TcW8Sn7O32 in C2, (101) surface plane, from the bulk band edges | ML-HSE06 | ionization potential: 6.26 eV
AlHgSc in F-43m, (100) surface plane, from the bulk band edges | ML-r2SCAN | ionization potential: 4.25 eV
PrMgTiRuO6 in P21, (10-2) surface, from the bulk band edges | ML-r2SCAN (remark: 4f levels left out) | ionization potential: 4.08 eV
MgTe2O5 in Pbcn, (001) surface plane, from the bulk band edges | ML-HSE06 | ionization potential: 4.95 eV